Estimates for ideal, clean interfaces

| compound | theory | remark | work of separation [J/m²] |
|---|---|---|---|
| SrCaSi (001) on top of La2O2Te (102) | ML-r2SCAN+rVV10 | - | 0.8 |
| Ti2AlC (0001) on top of YGa2 (10-11) | ML-r2SCAN+rVV10 | - | 3.27 |
| Tm (10-10) on top of Ca4Sb2O (001) | ML-r2SCAN+rVV10 | this method failed a lab check: work of separation | 1.05 |
| I4/mmm Ba2PbO4(112) on Pnma GeSe(100) | ML-r2SCAN+rVV10 | - | 1.01 |
| TiO (001) on top of SrMg (110) | ML-r2SCAN+rVV10 | - | 1.75 |
| SrMg (110) on top of Pt (110) | ML-r2SCAN+rVV10 | - | 3.76 |
| Pd2Si (0001)/Ag (111) interface | ML-r2SCAN+rVV10 | this method has passed no lab check, and failed one on pairs that react | 2.29 |
| P63/mmc NiAs(10-10) on Fm-3m MnS(100) | ML-r2SCAN+rVV10 | this method failed a lab check: work of separation | 0.69 |
| CuAl (001) on top of Ti2C (100) | ML-r2SCAN+rVV10 | - | 3.01 |
| Cr2AlC (0001) on top of CaZnF4 (112) | ML-r2SCAN+rVV10 | this method failed a lab check: work of separation | 1.59 |
| cubic NbN (100) on top of ThP (100) | ML-r2SCAN+rVV10 | - | 1.32 |
| Zn (0001) on top of MgBe2N2 (0001) | ML-r2SCAN+rVV10 | this method failed a lab check: work of separation | 0.63 |